CaFe(PO<sub>4</sub>)F<sub>2</sub> in P2<sub>1</sub>/c was studied in ML-r2SCAN+U, where its widest phononic band gap equals 252 1/cm.
TaNbSnBr<sub>3</sub>O<sub>5</sub> in P2 was studied in ML-r2SCAN meta-GGA, where its estimated slope of E<sub>g</sub> versus the natural logarithm of volume equals 1.1 eV.
Within ML-r2SCAN meta-GGA, the (0 1 1) BaBiO<sub>2</sub>Cl surface in Cmcm is found to have a tensile surface stress τ averaged over in-plane directions of 0.2 N/m.
the (0 0 1) Ba<sub>13</sub>Li<sub>3</sub>Fe<sub>4</sub>Rh<sub>3</sub>O<sub>29</sub> surface in C2/c (from the bulk band edges) was studied in ML-r2SCAN meta-GGA, where its CBM depth below vacuum equals 3.1 eV.
Interstitial O in Ca5SrO6 in C2/m was studied in ML-r2SCAN with HSE06 band edges (remark: further charges may be stable), where its (0/-) charge transition level below the CBM equals 2.1 eV.
Within ML-r2SCAN shifted to the HSE06 gap, MgTa2O6 in P-31m is found to have a refractive index along the c axis at 589 nm of 2.0.
Within ML-r2SCAN+rVV10 shifted to the HSE06 gap, Ra2SbF in R-3m is found to have an optical absorption edge at 10 μm⁻¹ (direct transitions only) of 2.1 eV.
CaMg<sub>2</sub>Mn<sub>9</sub>GeMo<sub>9</sub> in P6<sub>3</sub>/mmc was studied in ML-r2SCAN meta-GGA, where its maximum Drude plasma frequency equals 2.1 eV.
Pd<sub>6</sub>CrAl in Pm-3 was studied in ML-r2SCAN meta-GGA, where its DOS(E<sub>F</sub>) equals 0.9 per eV per atom.
a LaMg(100) contact to MgTe<sub>2</sub>(100) was studied in ML-r2SCAN+rVV10 with HSE06 band edges (remark: this method failed a lab check), where its p-SBH equals 1.2 eV.
CeAsN in P21/m was studied in ML-r2SCAN meta-GGA, where its volume per atom equals 19 Å^3/atom.
Within ML-r2SCAN meta-GGA, Sn3MoO6 in C2/c is found to have a birefringence δ of 0.17.
K(110) on Al2O3(11−20) (corundum structure) was studied in ML-r2SCAN+rVV10 (remark: this method failed a lab check), where its work of adhesion (capped at twice the metal surface energy) equals 0.26 J/m^2.
LiEu<sub>3</sub>SiO<sub>4</sub>Br<sub>3</sub> in Pmna was studied in ML-r2SCAN shifted to the HSE06 gap, where its zero-frequency electronic refractive index equals 1.8.
Within ML-r2SCAN+rVV10 with HSE06 band edges, a BaNb<sub>4</sub>O<sub>6</sub>(001) contact to ZrS<sub>2</sub>(0001) (remark: this method failed a lab check) is found to have a p-SBH of 1.4 eV.
Within ML-r2SCAN+U, ScAlTiO<sub>5</sub> in Cc is found to have a vibrational free energy at 1000 K of -158 meV atom⁻¹.